All results below come from a machine-learned surrogate that estimates what the named method would give; none is a calculation or measurement. Some random noise has been added.

Note that the ML-r²SCAN bulk-to-interface transfer energy (dopant energy at the best interface site minus that in the semiconductor) for the rhodium silicide/SiGe (100) heterointerface hosting As at a site normally held by Si (remark: an idealized interface) is about -1.0 eV.
Density functional theory with ML-r²SCAN puts the bulk-to-interface transfer energy (dopant energy at the best interface site minus that in the semiconductor) for a substitutional Te atom at the interface that silicon (111) forms with zirconium monoarsenide (relaxed from COD 9008970) (remark: an idealized interface) at -1.0 eV.
For the segregation energy (dopant energy at the best interface site minus that inside the semiconductor) of an extra C atom between lattice sites at the HfIr3/silicon (111) interface (remark: an idealized interface), ML-r²SCAN yields -2.0 eV.
The ML-r²SCAN number for the interface segregation energy (referenced to the dopant inside the semiconductor, negative if the best interface site attracts it) of Mg on a host lattice site at the interface between Ni3Ge and silicon (111) (remark: an idealized interface) is -3.0 eV.
The ML-r²SCAN result for the dopant segregation energy (best interface site relative to the semiconductor interior, negative if the interface is preferred) of As on a host lattice site located at the silicon (100)/PtIn2 boundary (remark: an idealized interface) is about -0.73 eV.
ML-r²SCAN predicts the segregation energy (best interface site versus semiconductor bulk, negative values favour pile-up) for the rhenium monosilicide/silicon (111) interface with an extra Cr atom between lattice sites (remark: an idealized interface) to be about -1.8 eV.
